# Surrogate-model predictions for real and hypothetical materials (not calculations)

Compound & Symmetry & Functional & Formation energy [eV/atom] \\
\hline
BaCaPBr & R3m, no. 160 & ML-r2SCAN+rVV10 & -1.8 \\
CaHfTh$_9$Ni$_{14}$BiSb$_{13}$ & P1, no. 1 & ML-DFT-r2SCAN & -0.8 \\
Zr8Co3Zn & C222 & ML-DFT-r2SCAN & -0.1 \\
Ca$_2$Ho$_2$GeS$_3$ & Pmma, no. 51 & ML-r2SCAN+rVV10 & -2.1 \\
La$_6$SnSe$_3$S$_2$ & C2/m, no. 12 & ML-DFT-r2SCAN & -2.1 \\
Nb$_4$CrSi$_3$ (niobium chromium silicide) & I4/mcm, no. 140 & ML-DFT-r2SCAN & -0.6 \\
TlIn$_2$S$_4$ (thallium indium sulfide) & Fd$\bar{3}$m, no. 227 & ML-DFT-r2SCAN & -0.6 \\
Sn$_3$MoO$_6$ (tin molybdenum oxide) & Ia$\bar{3}$, no. 206 & ML-r2SCAN+U & -1.7 \\
La2Cu4ZnGa3 & P-4m2 & ML-DFT-r2SCAN & -0.4 \\
intermetallic VNbGa$_6$ & P2$_1$/c, no. 14 & ML-DFT-r2SCAN & -0.3 \\
Th$_3$GeTe$_2$ & F$\bar{4}$3m, no. 216 & ML-r2SCAN+rVV10 & -1.1 \\
intermetallic Tb$_4$Zn$_3$Al & Pmmm, no. 47 & ML-DFT-r2SCAN & -0.4 \\
TlGaCr$_2$O$_8$ (thallium gallium chromium oxide) & P$\bar{3}$m1, no. 164 & ML-DFT-r2SCAN & -1.8 \\
intermetallic TaY$_2$ & P6$_2$22, no. 180 & ML-DFT-r2SCAN & 0.2 \\
AgGaSiO$_4$ & I$\bar{4}$, no. 82 & ML-r2SCAN0 & -2.1 \\
Ti3Se2S2 & P-6 & ML-r2SCAN+rVV10 & -1.5 \\